(021)-oriented orthorhombic NiTa surface [Cmcm] by ML-RPBE -> ΔE_O (RPBE) -1.97 eV
MoP2S2 [P3m1], (11-20) surface by an ML model of the study of adsorption in HSE06+D4 (starting from r2SCAN's structures) -> HSE06-D4 adsorption energy of OH -1.16 eV
(001)-oriented triclinic Hf₃Mg₂SiO₁₀ surface [P-1] by an ML model of the study of adsorption in HSE06 (starting from r2SCAN's structures) -> E_ads of NH₃ (HSE06) -0.96 eV
(0001)-oriented hexagonal Ta₂SiCo surface [P6₃/mmc] by an ML model of the study of adsorption in HSE06 (starting from r2SCAN+rVV10's structures) -> energy of oxygen adsorption with the Heyd–Scuseria–Ernzerhof (HSE06) functional -2.43 eV
(10-10)-oriented hexagonal InCa₃N₂ surface [P6₃/mmc] by an ML model of the study of adsorption in HSE06 (starting from r2SCAN's structures) -> energy of hydrogen adsorption with the Heyd–Scuseria–Ernzerhof (HSE06) functional -0.94 eV
(11-20)-oriented rhombohedral Ca₄PtO₆ surface [R-3c] by an ML model of the study of adsorption in HSE06+D4 (starting from r2SCAN's structures) -> H* adsorption energy ΔE_ads (hybrid DFT, HSE06+D4) -0.39 eV
(012)-oriented orthorhombic TaMoN surface [Cmcm] by ML-RPBE -> ΔE_N (RPBE) -1.65 eV
(114)-oriented tetragonal Cr₃Cu₄NiS₁₆ surface [I-4m2] by ML-RPBE -> ΔE_H (RPBE) -0.25 eV